melt-quenched amorphous As35Ge26P10S29
functional: ML-r2SCAN+rVV10
remark: a learned potential made the glass
mean coordination number: 3

amorphous Si43Se21Te36
functional: ML-r2SCAN+rVV10
remark: a learned potential made the glass
mean coordination number: 3

melt-quenched amorphous Fe44H7N33Si16 (ρ = 2.046 g/cm³)
functional: ML-r2SCAN+rVV10
remark: a learned potential made the glass; the potential biases the coordination
mean coordination number: 6

melt-quenched amorphous P11Sb18Se71
functional: ML-r2SCAN+rVV10
remark: a learned potential made the glass
mean coordination number: 2

amorphous B80Zr20
functional: ML-DFT-r2SCAN
remark: a learned potential made the glass
mean coordination number: 9

melt-quenched amorphous Sb31Se24Te15Zr30
functional: ML-r2SCAN+rVV10
remark: a learned potential made the glass
mean coordination number: 5

amorphous Ni80C20
functional: ML-DFT-r2SCAN
remark: a learned potential made the glass
mean coordination number: 11

a-B19Co19Fe62
functional: ML-DFT-r2SCAN
remark: a learned potential made the glass
mean coordination number: 12